A fitted model's guesses (not simulated directly)

* rhombohedral Sr₇Hf(BO₃)₆ (space group R3̄), carbon-on-oxygen substitution (C_O): ML-DD-RSH-CAM (remark: further charges may be stable) (−1/0) charge transition level above the VBM 4.78 eV
* Ta2Nb3B4 (space group C2/m): ML-r2SCAN estimated band gap 0.00 eV